# Machine-learning estimates for real and hypothetical materials

When potassium zinc fluoride (110) covered by hexagonal cobalt(101̄0) is calculated with ML-r²SCAN+rVV10 (remark: this method failed a lab check), the separation work is 0.9 J m⁻². We ran ML-r²SCAN+rVV10 on δ-NbN(100) covered by yttrium monoselenide (100) (remark: this method failed a lab check) and found that its separation work is 1.2 J m⁻².